Surrogate-model predictions

MgCu2-type ScNi<sub>2</sub>(111) deposited on tetragonal YB<sub>4</sub>(110) was studied in surrogate r2SCAN+rVV10, where its ideal work of separation equals 4.1 J/m².
face-centered cubic Rh(100) deposited on tetragonal Ta<sub>4</sub>N<sub>5</sub>(001) was studied in surrogate r2SCAN+rVV10, where its ideal work of separation equals 3.6 J/m².
Within surrogate r2SCAN+rVV10, tetragonal NbAs(101) deposited on trigonal NiTe<sub>2</sub>(0001) is found to have an ideal work of separation of 1.36 J/m².
Within surrogate r2SCAN+rVV10, cementite-type Cr<sub>3</sub>C(001) deposited on cubic Si(100) (remark: this method failed a lab check: work of separation) is found to have an ideal work of separation of 3.88 J/m².
orthorhombic BaPd(010) deposited on hexagonal BeO(11-20) was studied in surrogate r2SCAN+rVV10 (remark: this method failed a lab check: work of separation), where its ideal work of separation equals 0.6 J/m².
I41/a CaMoO4(001) on R-3m Bi2Te3(0001) was studied in surrogate r2SCAN+rVV10, where its ideal work of separation equals 0.25 J/m².
tetragonal Pd<sub>4</sub>S(100) deposited on chalcopyrite CuBS<sub>2</sub>(103) was studied in surrogate r2SCAN+rVV10 (remark: this method failed a lab check: work of separation), where its ideal work of separation equals 1.73 J/m².
body-centered cubic Nb(110) deposited on monoclinic Nb<sub>2</sub>O<sub>5</sub>(001) was studied in surrogate r2SCAN+rVV10 (remark: this method failed a lab check: work of separation), where its ideal work of separation equals 2.61 J/m².